# Predictions of a model fitted to DFT

When In3Ni on amorphous ZrO2 with 4.5 O/nm² between them is calculated with ML-r2SCAN meta-GGA (remark: a learned potential made the glass; this method failed a lab check), the eWF is 4.63 eV.
We ran ML-r2SCAN with HSE06's shift on amorphous Si73Mg19Al8 oxide (remark: a learned potential made the glass; this method failed a lab check) and found that its predicted Tauc-plot optical bandgap is 6.58 eV.
When amorphous Ge15Sb13Te58Se14 is calculated with ML-r2SCAN with HSE06's shift (remark: a learned potential made the glass; this method failed a lab check), the predicted Tauc-plot optical bandgap is 0.71 eV.
When cubic Mn₃Ga₆AgPd₈ (space group Fm3̄m) is calculated with ML-r2SCAN meta-GGA, the bulk elastic modulus is 143 GPa.
We ran an ML model of a dielectric-dependent hybrid+SOC on the β-(AlₓGa₁₋ₓ)₂O₃ (x = 0.625)/β-(AlₓGa₁₋ₓ)₂O₃ (x = 0.25) interface, pseudomorphic on β-In₀.₂₅Ga₁.₇₅O₃(2̄01) (remark: this method failed a lab check) and found that its E_c(β-Al₀.₅Ga₁.₅O₃) - E_c(β-Al₁.₂₅Ga₀.₇₅O₃) is -0.68 eV.
We ran ML-r2SCAN meta-GGA on KBi2PS10 (space group Pc) (at 300 K) and found that its lattice thermal conductivity κ_pure of isotopically pure material is 0.33 W/(m K).
When an isolated Ti solute atom in orthorhombic antimony (Sb) (space group Cmce) is calculated with ML-r2SCAN+rVV10, the solution enthalpy referenced to the pure solute element is 0.31 eV.
We ran ML-HSE06, on the structure from r2SCANh on rhombohedral Mg₃HgTi₄O₁₂ (space group R3) and found that its electronic contribution to the relative permittivity at the HSE06 level is 4.81.